Calculated results with some random noise added

| crystal | space group | case | theory | remark | result |
|---|---|---|---|---|---|
| orthorhombic Si2N2O | Cmc21 | complex formed by Al replacing Si and F replacing O | approximate HSE | the host may rearrange around F_O(0) | complex binding energy (energy cost of separating the pair) for neutral defects 5.09 eV |
| wurtzite BeO | - | beryllium–oxygen divacancy | approximate HSE | - | complex binding energy (energy cost of separating the pair) for Fermi energy at mid-gap 2.38 eV |
| A-type La2O3 | - | complex formed by Si replacing La and a La vacancy | approximate HSE | the host may rearrange around Si_La–v_La(+1); Si_La–v_La can rearrange into a lower defect; the host may rearrange around v_La(0) | complex binding energy (energy cost of separating the pair) for Si_La^• + V_La^× -> (Si_La–V_La)^• 0.71 eV |
| Si | - | complex formed by the C interstitial and the H interstitial | approximate HSE | - | complex binding energy (energy cost of separating the pair) for C_i^× + H_i′ -> (C_i–H_i)′ 2.22 eV |
| alpha-Al2O3 | - | complex formed by Ge replacing Al and an O vacancy | approximate HSE | Ge_Al–v_O can rearrange into a lower defect | complex binding energy (energy cost of separating the pair) for Ge_Al^× + V_O^× -> (Ge_Al–V_O)^× 2.27 eV |
| monoclinic HfO2 | - | complex formed by Sr replacing Hf and the F interstitial | approximate HSE | Sr_Hf–F_i(0) can rearrange into a lower defect; the host may rearrange around Sr_Hf–F_i(0); Sr_Hf–F_i can rearrange into a lower defect; the host may rearrange around Sr_Hf(0); the host may rearrange around F_i(0); F_i can rearrange into a lower defect | complex binding energy (energy cost of separating the pair) for neutral defects 1.73 eV |
| β-Ga2O3 | C2/m | complex formed by C replacing O and interstitial Ga | approximate HSE | - | complex binding energy (energy cost of separating the pair) for C_O^× + Ga_i^••• -> (C_O–Ga_i)^••• 0.11 eV |
| monoclinic HfZrO4 | Pc | complex formed by N replacing O and an O vacancy, an ordered alloy | approximate HSE | the host may rearrange around N_O–v_O(+7); N_O–v_O(+7) may not be converged; the host may rearrange around N_O(+7); N_O(+7) may not be converged; a level of N_O–v_O may be missing | complex binding energy (energy cost of separating the pair) for Fermi level at the host's own trapped hole's level -0.95 eV |